| formula | space group | case | theory | remark | result |
|---|---|---|---|---|---|
| amorphous 87.3SnO2·8.1SiO2·1.5In2O3·3ZnO | - | - | ML-r2SCAN+rVV10 | a learned potential made the glass | formation energy relative to the pure elements -1.81 eV atom⁻¹ |
| In2Se3 | Imm2 | F dopant on a Se site (F(Se)) | ML-DFT-HSE06 | further charges may be stable | (1+/0) defect level above the top of the valence band 1.12 eV |
| Cs3Ga3OSe4S | P-1 | temperature: 300 | ML-DFT-r2SCAN | - | r2SCAN-BTE orientationally averaged lattice thermal conductivity at 300 K in the isotopically pure limit 0.42 W/(m·K) |
| ordered ZnS0.75Se0.25 | P-43m | vacancy-mediated Zn self-diffusion, ion charge: 2, path: the easiest | ML-r2SCAN+rVV10 on a learned potential's paths | - | migration barrier 1.12 eV |
| Fm-3m LaS(100) on F-43m ZnTe(100), fit 2 | - | - | ML-r2SCAN+rVV10 with HSE06 band edges | this method failed a lab check | n-SBH 0.57 eV |
| Y3Ag4Ga2 | Cm | - | ML-DFT-r2SCAN | - | bulk resistivity at room temperature 51 μΩ cm |
| DyAuAl3 | I4mm | - | ML-DFT-PBEsol | 4f levels left out | predicted electronic band gap 0.00 eV |
| Mg2SiO4 | P-3m1 | C on Si's site, in the growth that favours it most | ML-r2SCAN with HSE06 band edges | further charges may be stable | ΔHf (EF = E_VBM + Eg/2) 2.79 eV |
| largely disordered HfRu gate electrode on Al2O3, interfacial oxygen 2 nm⁻² | - | - | ML-DFT-r2SCAN | a learned potential made the glass; this method failed a lab check | effective workfunction Φ_eff 3.85 eV |
| c-BN(001) contacted by Pd3P | - | - | ML-r2SCAN with HSE06 band edges | this method failed a lab check | n-SBH 3.39 eV |
| WSeS | P-3m1 | - | ML-DFT-r2SCAN | - | r2SCAN-calculated ε_inf 11.3 |
| amorphous 58HfO2-25SiO2-13MgO-4TiO2 (mol%) | - | - | ML-r2SCAN+rVV10 | a learned potential made the glass | formation energy relative to the pure elements -3.43 eV atom⁻¹ |
| Li3Sc2TiSe6 | I4/mcm | - | ML-DFT-r2SCAN | - | average electron effective mass 0.99 m_0 |
| amorphous Nb16Ge13As11Te60 | - | - | ML-DFT-r2SCAN | a learned potential made the glass | DC dielectric constant 23.2 |
| Ta3Al gate electrode on ZrO2 | - | - | ML-DFT-r2SCAN | a learned potential made the glass | unrelaxed interfacial separation energy per unit area 2.89 J m-2 |
| amorphous 94.2In2O3·5.8SnO2 | - | - | ML-r2SCAN+rVV10 | a learned potential made the glass | mass density 6.90 g cm⁻³ |
| β-In0.25Ga1.75O3/β-Al0.5In0.5GaO3 on β-Al0.25In0.25Ga1.5O3(010) | - | - | an ML model of a dielectric-dependent hybrid + SOC | this method failed a lab check | conduction band step from the first layer to the second layer 0.14 eV |
| ZrCo3Si | Pm-3m | (111)-oriented surface | ML-r2SCAN+rVV10 | - | γ_surf 2.57 J m-2 |
| crystalline Re3Zr gate electrode on Al2O3 | - | - | ML-DFT-r2SCAN | a learned potential made the glass; this method failed a lab check | effective workfunction Φ_eff 4.09 eV |
| amorphous 37Al2O3-42.5SiO2-20.5Sc2O3 (mol%) | - | - | an ML model of a learned potential | - | mass density 2.92 g cm⁻³ |
| Cd3TeS2 | Fdd2 | Te on Cd's site | ML-r2SCAN+rVV10 with HSE06 band edges | further charges may be stable | (1+/0) defect level above the top of the valence band 0.77 eV |
| ordered Tl2Cd0.5Hg0.5GeSe4 | P1 | - | ML-r2SCAN+rVV10 | - | formation enthalpy -0.43 eV atom⁻¹ |
| KCrP2Se7 | C2 | (20-3) surface | ML-DFT-r2SCAN | - | valence band maximum below the vacuum level 5.29 eV |
| Fr6Cs2Ba3Zn9O4 | P-4 | - | ML-r2SCAN, quasi-harmonic to first order | - | average linear CTE at 300 K (r2SCAN) 24.8 ppm/K |
| MgW2C | P63/mmc | (0001)-oriented surface | ML-DFT-PBEsol | - | γ_surf 1.66 J m-2 |
| In0.375Al0.1875Ga0.4375As/Zn0.6875Cd0.3125Se0.75Te0.25 heterostructure, coherently strained to (110)-oriented Ge | - | - | ML-HSE06 + SOC | this method failed a lab check | valence band step from the second layer to the first layer 0.43 eV |
| (Sc,Ho)Ox-inserted amorphous SiO2/HfO2 (inserted cations: 50% Sc, 50% Ho) | - | - | ML-DFT-r2SCAN | a learned potential made the glass; this method failed a lab check; the HfO2 is largely crystalline | Vth shift -0.239 V |
| CsPt2O3 | R-3m | (0001)-oriented surface | ML-r2SCAN+rVV10 | - | γ_surf 0.34 J m-2 |
| Ga3O3(AsO4) | R3m | - | ML-DFT-r2SCAN | - | ion-clamped dielectric constant 3.41 |
| monolayer PtS2 on ZrSiS | - | - | ML-r2SCAN+rVV10 | - | unrelaxed separation energy per unit area 0.28 J m-2 |
| Al | P63/mmc | Sn in dilute solid solution | ML-r2SCAN+rVV10 | - | enthalpy of solution from the pure element 1.07 eV |
| HoMoO4Br | P-1 | (100)-oriented surface | ML-DFT-r2SCAN | 4f levels left out | valence band maximum below the vacuum level 7.78 eV |